CeGa4 (I4/mmm, #139) / ML-r2SCAN / reflectivity (633 nm): 61.0 %